Estimates, from a fitted model

compound | ML-estimated formation enthalpy [eV per atom]
Ta2Te2Mo5Rh6 -0.29
Rb3ZnBr5 -1.81
Nb5Sn3 -0.27
Mn6N5.238O0.162 -0.43
Ag2GaTe3 (Cc, #9) -0.24
Y(GaH4)3 -0.05
Cs2PbF6 -2.57
Ca2GeSe3F2 -2.22
Ga1.3Tl0.5Se2.5 -0.69
BeAuF5 -2.08
Mn6ZnO13 -1.85
CdSeO4 -1.09
CdH2 0.17
Ba2CO4 -2.74
MnLa2ZrO6 -3.44
Pd3Se2 -0.30
Pt3N 0.24
Mg2N3 -0.37
Ho2Pd2O7 -2.16
Sc0.7Y0.3H1.92 -0.73
Al3Mo2 -0.26
MnSi2 (P6422, #181) -0.27
AsCu -0.02
Ba3Al2Ge4O14 (P321, #150) -2.74
CrN2 -0.38
OsGe2 -0.10
Zr3TlH9C6 -0.29
K3HgIO5 -1.21
Na2ZnF4 -2.88
Rb6Tl3IBr12 -1.38
SbO (Fm-3m, #225) -1.12
Y2Cu3 -0.25